All values below are estimates from a machine-learned model of what the named method would give, not calculations or measurements. Some random noise has been added.

Density functional theory with ML-r2SCAN puts the segregation energy (dopant energy at the best interface site minus that inside the semiconductor) for the S-on-Si substitution in the interfacial region of Os/Si(110) (remark: an idealized interface) at about -1.8 eV.
Using ML-r2SCAN, we find that the best-site segregation energy (interface minus semiconductor interior) for Bi substituting for Ge sitting between the Sr film and the Ge(111) surface (remark: an idealized interface) is about -1.5 eV.
This section concerns the In-on-Si substitution at the interface of Si(001) with an overlayer of Sc3Si5 (AlB2 type with ordered vacancies) (remark: an idealized interface), whose segregation energy (negative when the best interface site is more stable than a site inside the semiconductor) in ML-r2SCAN is -1.64 eV.
Here the segregation energy per atom (most stable interface position minus a position inside the semiconductor) for Sn occupying one Si site in the interfacial region of amorphous HfSiO4/Si(001) (remark: an idealized interface; a learned potential made the glass) is given by ML-r2SCAN as -0.6 eV.
The table lists the ML-r2SCAN energy of segregation (dopant at the optimal interface site minus dopant in the semiconductor) for a single Ni interstitial located at the Si(001)/NbS boundary (remark: an idealized interface) as -1.4 eV.
The entry for one Mg atom in place of a host Ge atom at the interface between VSi2 and Ge(001) (remark: an idealized interface) records the ML-r2SCAN segregation energy (minimum dopant energy over interface sites minus its energy within the semiconductor) as -0.7 eV.
Method: ML-r2SCAN; property: dopant segregation energy; structure: the C-on-Si substitution in the interfacial region of PdGe (MnP type)/Si(001) (remark: an idealized interface); value: -0.2 eV.
Using ML-r2SCAN, we find that the bulk-to-interface transfer energy (dopant energy at the best interface site minus that in the semiconductor) for the Be_Si substitutional defect at the interface of SiGe(110) with an overlayer of Nb3Ge (A15) (remark: an idealized interface) is about -1.52 eV.
The segregation energy (energy change on moving the dopant from inside the semiconductor to its most stable interface site) that ML-r2SCAN assigns to an extra H atom between lattice sites at an interface site in the amorphous Al0.6Ti0.4O1.7/Si(001) stack (remark: an idealized interface; a learned potential made the glass) is -1.1 eV.
Question: For a single Cu interstitial in the interfacial region of Au2Ga (relaxed from COD 1510410)/Si(001) (remark: an idealized interface), what is the segregation energy (minimum dopant energy over interface sites minus its energy within the semiconductor) in ML-r2SCAN? Answer: -1.27 eV.
ML-r2SCAN | the Ge_Si substitutional defect where amorphous Ta0.7La0.3O2.2 meets Si(001) (remark: an idealized interface; a learned potential made the glass) | interfacial segregation energy | about 0.37 eV
Within ML-r2SCAN, the interface segregation energy for an interstitial Pd atom placed at the YB12-on-Si(110) interface (remark: an idealized interface) comes to -0.8 eV.
Note that the ML-r2SCAN segregation energy (minimum dopant energy over interface sites minus its energy within the semiconductor) for one Cl atom in an interstitial position located at the Si(111)/BaGe (relaxed from COD 2311050) boundary (remark: an idealized interface) is -6.2 eV.
In this work, the dopant segregation energy (best interface site relative to the semiconductor interior, negative if the interface is preferred) for interstitial S where Lu meets Si(001) (remark: an idealized interface) at the ML-r2SCAN level is -5.4 eV.
With the ML-r2SCAN functional, the segregation energy per atom (most stable interface position minus a position inside the semiconductor) for the Os/Si(111) interface with the Ru_i defect (remark: an idealized interface) works out to -1.9 eV.
Note on an interstitial Ag atom at the Si(110) face beneath a layer of LaSn3 (remark: an idealized interface): segregation energy (final minus initial energy as the dopant leaves the semiconductor interior for the best interface site) with ML-r2SCAN is -3.0 eV.
Turning to the amorphous Al0.9Mg0.1O1.45/SiGe(001) interface with one S atom in an interstitial position (remark: an idealized interface; a learned potential made the glass), the ML-r2SCAN minimum segregation energy (interface minus semiconductor interior, at the most favourable site) amounts to -2.14 eV.
With the ML-r2SCAN functional, the interfacial segregation energy for an extra vanadium atom between lattice sites sitting between the Ir (fcc) film and the Si(111) surface (remark: an idealized interface) works out to about -1.4 eV.
